Output of a DFT surrogate for materials that may not exist

* C$_{17}$H$_{19}$NO$_3$ in P2$_1$, No. 4: ML-r2SCAN+rVV10 CB1–CB2 separation 0.0 eV
* CaZnO$_2$ in P3m1, No. 156: ML-DFT (r2SCAN) CB1–CB2 separation 3.8 eV
* Ge$_8$H$_{12}$N$_8$O$_5$ in P$\bar{1}$, No. 2: ML-r2SCAN+rVV10 CB1–CB2 separation 0.7 eV
* Pt$_2$GeSe$_6$ in Pnnm, No. 58: ML-DFT (r2SCAN) CB1–CB2 separation 0.0 eV